Machine-learning estimates, not calculations

According to ML-estimated r2SCAN+rVV10, NaHoS2(0001) covered by CaMg2Sb2(0001) has a work of separation of 0.71 J/m².